Machine-learning estimates, not calculations

We ran surrogate HSE06 hybrid DFT on the Cu–Ge complex (Cuᵢ–Ge(Zr)) in monoclinic zirconia and found that its E_bind for (Ge(Zr)-Cuᵢ)⁺¹ formed from Ge(Zr)⁰ + Cuᵢ⁺¹ (energy cost of separating the pair) is 0.57 eV. We ran ML-estimated HSE06 hybrid DFT on the Cu–Cu complex (Cuᵢ–Cuᵢ) in baddeleyite-type hafnium oxide and found that its E_bind for (Cuᵢ-Cuᵢ)⁺³ formed from Cuᵢ⁺¹ + Cuᵢ⁺² (energy cost of separating the pair) is -0.09 eV. When diffusion of the Mg(Si)-v(Si) complex in cubic silicon (Si) (space group Fd-3m) (diamond-cubic, charge state -1) is calculated with ML-predicted r2SCAN meta-GGA, the migration barrier is 1.91 eV. We ran ML-predicted HSE06 hybrid DFT on the O–Na complex (Oᵢ–Na(Ga)) in wurtzite gallium nitride (space group P6₃mc) and found that its E_bind for (Na(Ga)-Oᵢ)⁰ formed from Na(Ga)⁰ + Oᵢ⁰ (energy cost of separating the pair) is 1.64 eV. We ran estimated HSE06 hybrid DFT on the vacancy–Sb complex (VZr–SbHf) in monoclinic HZO (HfZrO₄) (space group Pc) (an ordered alloy) and found that its E_bind for Fermi level at the host's own trapped hole's level (energy cost of separating the pair) is 0.32 eV. We ran ML-predicted HSE06 hybrid DFT on the S–O complex (SO–OLa) in hexagonal lanthanum oxide (space group P-3m1) and found that its E_bind for (O(La)-S(O))⁺³ formed from O(La)⁺¹ + S(O)⁺² (energy cost of separating the pair) is 2.38 eV. When the Mn–Ge complex (Mnᵢ–Ge(C)) in cubic carbon (C) (space group Fd-3m) is calculated with estimated HSE06 hybrid DFT, the E_bind for (Ge(C)-Mnᵢ)⁻¹ formed from Ge(C)⁰ + Mnᵢ⁻¹ (energy cost of separating the pair) is 0.74 eV. When the vacancy–Sc complex (VGa–ScGa) in monoclinic gallium oxide is calculated with surrogate HSE06 hybrid DFT, the E_bind for (Sc(Ga)-v(Ga))⁺¹ formed from Sc(Ga)⁰ + v(Ga)⁺¹ (energy cost of separating the pair) is -0.49 eV. When migration of the Cr interstitial in rhombohedral alumina (Al₂O₃) (space group R-3c) (corundum, charge state +2) is calculated with ML-predicted r2SCAN meta-GGA, the migration barrier is 3.82 eV. We ran surrogate r2SCAN meta-GGA on migration of the N interstitial in rhombohedral yttrium oxyfluoride (YOF) (space group R-3m) (rhombohedral, charge state +1) and found that its migration barrier is 1.45 eV. When migration of the H interstitial in cubic indium phosphide (InP) (space group F-43m) (zinc-blende, charge state -1) is calculated with estimated r2SCAN meta-GGA, the migration barrier is 1.09 eV. We ran ML-predicted HSE06 hybrid DFT on the Y–W complex (YGe–WGe) in hexagonal germanium dioxide and found that its E_bind for (W(Ge)-Y(Ge))⁻¹ formed from W(Ge)⁰ + Y(Ge)⁻¹ (energy cost of separating the pair) is 0.44 eV. We ran estimated HSE06 hybrid DFT on the Nb–Mo complex (NbGa–MoGa) in zincblende gallium arsenide and found that its E_bind for (Mo(Ga)-Nb(Ga))⁺² formed from Mo(Ga)⁺¹ + Nb(Ga)⁺¹ (energy cost of separating the pair) is -0.03 eV. We ran ML-predicted HSE06 hybrid DFT on the Li–Al complex (Liᵢ–Al(Mg)) in cubic magnesium oxide (MgO) (space group Fm-3m) and found that its E_bind for neutral pair from neutral constituents (energy cost of separating the pair) is 0.05 eV. We ran surrogate HSE06 hybrid DFT on the Sr–C complex (SrB–CB) in cubic boron nitride and found that its E_bind for (C(B)-Sr(B))⁺² formed from C(B)⁺¹ + Sr(B)⁺¹ (energy cost of separating the pair) is 0.2 eV. When the Zn–Sc complex (ZnSi–ScSi) in alpha-quartz silica (space group P3₂21) is calculated with ML-predicted HSE06 hybrid DFT (remark: shallow levels aren't counted), the transition level ε(-1/-2) measured down from the CBM is 4.74 eV. When Sr on Ca's site next to interstitial H in CaF2 (space group Fm-3m) is calculated with estimated HSE06 hybrid DFT, the E_bind for n-type limit, E_F = E_c (energy cost of separating the pair) is 0.16 eV. When La on Ti's site next to Sn on Ti's site in anatase TiO2 (space group I41/amd) is calculated with ML-HSE06 hybrid DFT, the E_bind for (La(Ti)-Sn(Ti))⁺² formed from La(Ti)⁺² + Sn(Ti)⁰ (energy cost of separating the pair) is 0.04 eV. When the In–Be complex (InC–BeSi) in 3C-silicon carbide is calculated with ML-HSE06 hybrid DFT, the E_bind for (Be(Si)-In(C))⁺² formed from Be(Si)⁰ + In(C)⁺² (energy cost of separating the pair) is 3.24 eV. When migration of the Sn interstitial in rhombohedral lanthanum aluminate (LaAlO₃) (space group R-3c) (rhombohedral, charge state 0) is calculated with ML-r2SCAN meta-GGA, the migration barrier is 1.02 eV. When the F–vacancy complex (Fᵢ–v(In)) in CuAu-I ordered InGaAs₂ (an ordered alloy) is calculated with ML-HSE06 hybrid DFT, the E_bind for (v(In)-Fᵢ)⁻¹ formed from v(In)⁰ + Fᵢ⁻¹ (energy cost of separating the pair) is 1.2 eV. When Y on Si's site next to a vacancy of N in β-Si3N4 (space group P63/m) is calculated with ML-estimated HSE06 hybrid DFT (remark: shallow levels aren't counted), the transition level ε(-2/-3) measured down from the CBM is 0.02 eV. When the vacancy–Li complex (VO–LiCe) in fluorite ceria is calculated with ML-predicted HSE06 hybrid DFT, the E_bind for (Li(Ce)-v(O))⁰ formed from Li(Ce)⁻² + v(O)⁺² (energy cost of separating the pair) is 1.46 eV. We ran ML-r2SCAN meta-GGA on migration of the Co interstitial in hexagonal zinc oxide (ZnO) (space group P6₃mc) (wurtzite, charge state +1) and found that its migration barrier is 0.63 eV. We ran surrogate HSE06 hybrid DFT on the Na–Mg complex (NaIn–MgZn) in monoclinic IGZO (InGaZnO₄) (space group P2/m) (an ordered alloy) and found that its E_bind for (Mg(Zn)-Na(In))⁰ formed from Mg(Zn)⁰ + Na(In)⁰ (energy cost of separating the pair) is 0.04 eV. We ran surrogate r2SCAN meta-GGA on Si migration by the vacancy mechanism in CdTe (space group F-43m) (zinc-blende, on Cd's site, paired with a vacancy of Cd, charge 0) and found that its migration barrier is 1.98 eV. We ran surrogate HSE06 hybrid DFT on the P–Ca complex (PMo–CaMo) in 2H-molybdenum disulfide and found that its E_bind for (Ca(Mo)-P(Mo))⁻³ formed from Ca(Mo)⁻² + P(Mo)⁻¹ (energy cost of separating the pair) is -0.26 eV. We ran ML-estimated HSE06 hybrid DFT on the vacancy–W complex (VCu–WCu) in cubic cuprous oxide (Cu₂O) (space group Pn-3m) and found that its E_bind for (W(Cu)-v(Cu))⁰ formed from W(Cu)⁺¹ + v(Cu)⁻¹ (energy cost of separating the pair) is 0.79 eV. When the Y–S complex (YGe–SGe) in diamond-cubic germanium is calculated with surrogate HSE06 hybrid DFT, the E_bind for n-type limit, E_F = E_c (energy cost of separating the pair) is 1.14 eV. When the Si–Hf complex (SiGa–HfGa) in 3C-gallium phosphide is calculated with estimated HSE06 hybrid DFT, the E_bind for (Hf(Ga)-Si(Ga))⁺² formed from Hf(Ga)⁺¹ + Si(Ga)⁺¹ (energy cost of separating the pair) is -0.31 eV. When the N–Cr complex (Nᵢ–Crᵢ) in w-aluminum nitride is calculated with surrogate HSE06 hybrid DFT (remark: shallow levels aren't counted), the transition level ε(+3/+2) measured from the VBM is 0.65 eV. When migration of the Sn interstitial in cubic zinc sulfide (ZnS) (space group F-43m) (zinc-blende, charge state 0) is calculated with surrogate r2SCAN meta-GGA, the migration barrier is 0.78 eV.